Within ML-r²SCAN+rVV10, C22H24F4NiO8 (P-1) is found to have a splitting between the top valence band and the next same-spin band of 0.211 eV.

Within ML-r²SCAN+U, AlCoGeO4 (Imma) is found to have a splitting between the top valence band and the next same-spin band of 0.068 eV.

Within ML-DFT-r2SCAN, kiddcreekite (Cu6SnWS8) is found to have a splitting between the top valence band and the next same-spin band of 0.005 eV.

Within ML-DFT-r2SCAN, Ba2LaCu2InO7 (P4/mmm) is found to have a splitting between the top valence band and the next same-spin band of 0.000 eV.

Within ML-r²SCAN+U, Cr4O5F2 (P1) is found to have a splitting between the top valence band and the next same-spin band of 0.053 eV.

LaMnBSe3 (P-3m1) was studied in ML-r²SCAN+rVV10, where its splitting between the top valence band and the next same-spin band equals 0.125 eV.

ZnNiPtO(PO4)2 (Pnma) was studied in ML-r²SCAN+U, where its splitting between the top valence band and the next same-spin band equals 0.007 eV.

Ba2FeCu3O6 (P4/mmm) was studied in ML-DFT-r2SCAN, where its splitting between the top valence band and the next same-spin band equals 0.061 eV.

C12H24Mg2N6CoO24 (P-1) was studied in ML-r²SCAN+U+rVV10, where its splitting between the top valence band and the next same-spin band equals 0.085 eV.

Within ML-r²SCAN+U, Li2MnCl6 (P-3m1) is found to have a splitting between the top valence band and the next same-spin band of 0.021 eV.

Within ML-r²SCAN+U, Ti9Cu4P3O23 (Pnma) is found to have a splitting between the top valence band and the next same-spin band of 0.004 eV.

SrCu(SeO3)2 (C2/c) was studied in ML-DFT-r2SCAN, where its splitting between the top valence band and the next same-spin band equals 0.005 eV.